These calculated values have been blurred a little, so none is exact.

Here the partition energy (inside Si0.75Ge0.25 less inside Si) for the Si0.75Ge0.25/Si(001) heterostructure with an interfacial Ge or Si atom replaced by Mg (1.69·10¹⁴ at./cm²) (remark: the alloy is an ordered stand-in) is given by approximate r²SCAN as -0.3 eV.
For a system consisting of the Si0.75Ge0.25/Si(110) heterostructure with an interfacial Ge or Si atom replaced by Al (1.19·10¹⁴ at./cm²) (remark: the alloy is an ordered stand-in), the approximate r²SCAN partition energy (inside Si0.75Ge0.25 less inside Si) is about -0.2 eV.
Property: partition energy (inside Si0.5Ge0.5 less inside Si); system: the Si0.5Ge0.5/Si(001) heterostructure with an interfacial Ge or Si atom replaced by Zn (1.69·10¹⁴ at./cm²) (remark: the alloy is an ordered stand-in); approximate r²SCAN value: -0.44 eV.
According to approximate r²SCAN, the partition energy (inside Si0.5Ge0.5 less inside Si) for the Si0.5Ge0.5/Si(110) heterostructure with an interfacial Ge or Si atom replaced by Sn (1.19·10¹⁴ at./cm²) (remark: the alloy is an ordered stand-in) equals -0.02 eV.
The partition energy (inside AlAs less inside GaAs) for the hydrogen interstitial at the interface between AlAs and the GaAs(001) substrate (1.56·10¹⁴ at./cm²) (remark: a nearly equal site gives another shift), according to approximate r²SCAN, is -0.2 eV.
Here the partition energy (inside In0.5Al0.5As less inside InP) for Zn in place of Al or In at the interface of In0.5Al0.5As on InP(001) (1.43×10¹⁴ per cm²) is given by approximate r²SCAN as 0.01 eV.
The approximate HSE06 number for the partition energy (inside Al0.25Ga0.75As less inside GaAs) of substitutional In on the Al or Ga site at the Al0.25Ga0.75As/GaAs(001) heterointerface (1.56·10¹⁴ at./cm²) is 0.0 eV.
Going by approximate HSE06, the partition energy (inside AlAs less inside GaAs) for F as an interstitial at the interface of AlAs on GaAs(001) (1.56×10¹⁴ per cm²) should be about -0.72 eV.
When the hydrogen interstitial at the interface between Al0.25Ga0.75N and the GaN(0001) substrate (2.85·10¹⁴ at./cm²) is treated with approximate r²SCAN, the partition energy (inside Al0.25Ga0.75N less inside GaN) is -0.03 eV.
The table lists the approximate HSE06 partition energy (inside Al0.25Ga0.75N less inside GaN) for substitutional Mg on the Al or Ga site at the Al0.25Ga0.75N/GaN(0001) heterointerface (2.85·10¹⁴ at./cm²) as 0.07 eV.
In the case of S substituting for As at the Al0.25Ga0.75As/GaAs(001) heterointerface (1.56·10¹⁴ at./cm²), the partition energy (inside Al0.25Ga0.75As less inside GaAs) from approximate r²SCAN is -0.03 eV.
